Machine-learning estimates (not calculations):

crystal & method & remark & n-type Schottky barrier [eV] \\
\hline
BaGe on top of CdTe(001) & ML-r²SCAN with HSE06 band edges & this method failed a lab check & -0.18 \\